# ML estimates for known or invented materials

crystal & space group & method & result \\
\hline
Ca11Fe14O32 & C2 & ML-DFT-r2SCAN & clamped-ion dielectric permittivity ε(∞) 4.87 \\
MnAl2Ge2Bi2S10O2 & P31 & ML-DFT-r2SCAN & high-frequency dielectric constant ε_∞ (r2SCAN) 6.51 \\
SnCa3Ba2Te3O9 & Cmc21 & ML-DFT-r2SCAN & clamped-ion dielectric permittivity ε(∞) 4.50 \\
Na4Hf5O12 & P-3m1 & ML-DFT-r2SCAN & high-frequency dielectric constant ε_∞ (r2SCAN) 3.57 \\
mercurous molybdate & P2/c & ML-DFT-HSE06 & clamped-ion dielectric permittivity ε(∞) 5.43 \\
AsTe2 & P21 & ML-r2SCAN and r2SCAN+rVV10 & clamped-ion dielectric permittivity ε(∞) 17.3 \\
TiGa4InLa3ZnO15 & C2/m & ML-DFT-r2SCAN & clamped-ion dielectric permittivity ε(∞) 4.35 \\
Pb2TcO4 & P42/mbc & ML-DFT-r2SCAN & high-frequency dielectric constant ε_∞ (r2SCAN) 6.42 \\
SnLaSbO6 & P312 & ML-DFT-r2SCAN & high-frequency dielectric constant ε_∞ (r2SCAN) 3.68 \\
Ra5Sc6O14 (radium scandium oxide) & Cmc21 & ML-DFT-r2SCAN & high-frequency dielectric constant ε_∞ (r2SCAN) 3.78 \\
Fe8Cr7B14Sb3O48 & P-1 & ML-DFT-HSE06 & clamped-ion dielectric permittivity ε(∞) 4.11 \\
lithium strontium phosphate & P63 & ML-DFT-r2SCAN & high-frequency dielectric constant ε_∞ (r2SCAN) 2.63 \\
GaPSe2S2 & P1 & ML-DFT-r2SCAN & high-frequency dielectric constant ε_∞ (r2SCAN) 6.00 \\
Zn3Mg2TeS4 & I-4m2 & ML-DFT-r2SCAN & high-frequency dielectric constant ε_∞ (r2SCAN) 5.12 \\
NaTeGeAs2 & P-1 & ML-DFT-r2SCAN & high-frequency dielectric constant ε_∞ (r2SCAN) 9.8 \\
PoS2 & C2 & ML-DFT-HSE06 & clamped-ion dielectric permittivity ε(∞) 10.6 \\
LiBeGaAs2 (lithium beryllium gallium arsenide) & P-4m2 & ML-HSEsol & clamped-ion dielectric permittivity ε(∞) 9.9 \\
Na3LiHf2Se6 (sodium lithium hafnium selenide) & C2/m & ML-DFT-r2SCAN & high-frequency dielectric constant ε_∞ (r2SCAN) 6.23 \\
Nd2Ge2O7 & Fd-3m & ML-DFT-HSE06 & clamped-ion dielectric permittivity ε(∞) 4.07 \\
Tl2MgNp3O12 & P-1 & ML-HSE06, on the structure from r2SCAN+U & clamped-ion dielectric permittivity ε(∞) 4.17 \\
Cs2Y2ZrSe6 (cesium yttrium zirconium selenide) & C2/m & ML-r2SCAN and r2SCAN+rVV10 & clamped-ion dielectric permittivity ε(∞) 5.44 \\
In2Sn3Se7 (indium tin selenide) & P1 & ML-DFT-r2SCAN & clamped-ion dielectric permittivity ε(∞) 11.2 \\
BaLa4Ti4O15 (barium lanthanum titanium oxide) & P3c1 & ML-DFT-HSE06 & clamped-ion dielectric permittivity ε(∞) 4.88 \\
LaVS4 (lanthanum vanadium sulfide) & P21/m & ML-DFT-HSE06 & clamped-ion dielectric permittivity ε(∞) 6.68 \\
Be5PdTe6 (beryllium palladium telluride) & R3 & ML-DFT-r2SCAN & high-frequency dielectric constant ε_∞ (r2SCAN) 9.2 \\
Ba3CaNi2O6 (barium calcium nickel oxide) & P-3m1 & ML-DFT-HSE06 & clamped-ion dielectric permittivity ε(∞) 3.82 \\
Ca8MnSi4H4O21 & Cmcm & ML-DFT-r2SCAN & clamped-ion dielectric permittivity ε(∞) 3.09 \\
CsSr4YAs4 (cesium strontium yttrium arsenide) & R3m & ML-DFT-r2SCAN & clamped-ion dielectric permittivity ε(∞) 6.21 \\
Ba3BePtO6 (barium beryllium platinum oxide) & Imm2 & ML-DFT-HSE06 & clamped-ion dielectric permittivity ε(∞) 4.08 \\
AlV3O9 (aluminum vanadium oxide) & C2/c & ML-DFT-r2SCAN & high-frequency dielectric constant ε_∞ (r2SCAN) 3.76 \\
Mg6Sn2Ge (magnesium tin germanide) & Immm & ML-DFT-HSE06 & clamped-ion dielectric permittivity ε(∞) 14.7 \\
Bi2Ba3B3AsO12 & R-3m & ML-DFT-r2SCAN & clamped-ion dielectric permittivity ε(∞) 4.18 \\